Rough figures, taken from calculations and perturbed at random

## β-Ga2O3 in C2/m, Hf replacing a Ga atom next to substitutional Li on the Ga sublattice
approximate HSE06 results
binding energy (attraction positive) for Hf_Ga(+1) + Li_Ga(0) → Hf_Ga–Li_Ga(+1): 0.12 eV

## rutile GeO2, As on Ge's site next to F on O's site
approximate HSE06 results
transition level above valence band (+2/0): 2.99 eV

## diamond cubic Si in Fd-3m, first-neighbour pair formed by one Si atom in an interstitial position and the P_Si substitutional defect
approximate HSE06 results
remark: P_Si–Si_i(0) has rearranged away from the named sites
equilibrium binding energy at mid-gap: 0.44 eV

## HfZrO4 in Pc, substitutional N on the O site and the O vacancy side by side, an ordered alloy
approximate HSE06 results
remark: a level of N_O–v_O may be missing
0/-1 charge-state transition energy above the VBM: 4.04 eV

## monoclinic ZrO2, interstitial O and a single O interstitial on neighbouring sites
approximate HSE06 results
remark: O_i–O_i(0) is lower with its parts further apart
pair binding energy (O_i(0) + O_i(0) → O_i–O_i(0)): -0.44 eV

## 2H-MoS2 in P63/mmc, V_Mo defect and a single Ti atom replacing Mo side by side
approximate HSE06 results
Fermi-level-dependent binding energy at the valence band's top: 0.96 eV

## hafnon (HfSiO4), B_Si-P_Si pair
approximate HSE06 results
transition level above valence band (0/-2): 5.48 eV

## alpha-quartz SiO2 in P3221, Zr occupying one Si site as a nearest neighbour of the Ga_Si substitutional defect
approximate HSE06 results
remark: the host may rearrange around Ga_Si–Zr_Si(+1)
(+1/0) level measured from the valence band maximum: 0.39 eV